All results below come from a machine-learned surrogate that estimates what the named method would give; none is a calculation or measurement. Some random noise has been added.

For reference, the ML-predicted HSE06 neutral-pair binding energy (positive when the pair is more stable than its separate neutral parts) for SiGe, ordered as zinc blende (the real alloy is random) with Al substituting for Si sitting right next to the C_i defect is 0.7 eV.
The segregation energy that ML-predicted r2SCAN assigns to the Sn_Si substitutional defect at the junction of V3Ge and Si(001) (remark: an idealized interface) is about -0.30 eV.
Our ML-predicted r2SCAN estimate of the segregation energy (best interface site versus semiconductor bulk, negative values favour pile-up) for the S-on-Ge substitution where ScSi (CrB type) meets Ge(001) (remark: an idealized interface) is -3.1 eV.
Checked the ML-predicted HSE06 pairwise binding energy for the Zn-on-Si substitution next to the O_i defect in Si2N2O (remark: all defects neutral) and got 1.7 eV.
For a system consisting of the Ag(111)-on-baddeleyite-type HfO2(111) interface carrying an amount of C equivalent to 0.86 ML (remark: not checked against measurements), the ML-predicted r2SCAN work of separation after relaxation is about 0.2 J/m².
The ML-predicted HSE06 functional places the binding energy (separated minus paired, all defects neutral) for an interstitial Cu atom as a nearest neighbour of interstitial Nb in bixbyite Y2O3 at 0.82 eV.
According to ML-predicted r2SCAN, the interfacial segregation energy for the Te-on-Si substitution located at the Si(111)/Ni2B (relaxed from COD 1511265) boundary (remark: an idealized interface) equals -1.72 eV.
